Estimates for ideal, clean interfaces

When a film of Nb₃B₄(001) on TaON(100) is calculated with estimated r2SCAN+rVV10 (remark: this method failed a lab check: work of separation), the separation work is 2.72 J m-2.

When a film of NbGe₂(101̄0) on Ru(101̄1) is calculated with estimated r2SCAN+rVV10, the separation work is 4.45 J m-2.

When a film of Pd₂B(010) on Ni₂B(101) is calculated with estimated r2SCAN+rVV10, the separation work is 3.75 J m-2.

We ran estimated r2SCAN+rVV10 on a film of WO₃(001) on NaMgF₃(010) and found that its separation work is 0.4 J m-2.

We ran estimated r2SCAN+rVV10 on a film of Zr(101̄1) on Hf₃Si₂(111) and found that its separation work is 3.97 J m-2.

We ran estimated r2SCAN+rVV10 on F-43m BAs(110) on Fd-3m ZnGa2O4(110) and found that its separation work is 1.99 J m-2.

We ran estimated r2SCAN+rVV10 on a film of TiRe(100) on MgF₂(101) (remark: this method failed a lab check: work of separation) and found that its separation work is 0.74 J m-2.

We ran estimated r2SCAN+rVV10 on a film of CoPt(001) on IrGe(101) and found that its separation work is 3.72 J m-2.